formula; space group; method; room-temperature resistivity [micro-ohm cm]
LaIrAs; #109; ML-DFT (r2SCAN); 113
RbRhUS3; #63; ML-DFT (r2SCAN); 113
Hf2N; #136; ML-DFT (r2SCAN); 24.6
ZrTaN2; #166; ML-PBEsol + spin-orbit coupling; 16.7
Hf3Be2C4; #166; ML-DFT (r2SCAN); 15.3
NbCo3B2; #191; ML-DFT (r2SCAN); 19.9
NiCu5Zn4; #123; ML-DFT (r2SCAN); 5.3
SrLa7Au16; #121; ML-DFT (r2SCAN); 59
Y2ZrSc3N6; P-3; ML-PBEsol + spin-orbit coupling; 15.8
ScCo4Rh8; #139; ML-DFT (r2SCAN); 28.7
Hf4Si3SbSe4; #111; ML-DFT (r2SCAN); 17.2
Sb3Pd2PtO3; #198; ML-PBEsol + spin-orbit coupling; 87
Hf3Mn2SnB8; #187; ML-DFT (PBEsol); 27.8
V2MnRu; #225; ML-DFT (PBEsol); 20.3
Co4Pt; #74; ML-DFT (r2SCAN); 5.4
Nb4Si; #63; ML-DFT (r2SCAN); 59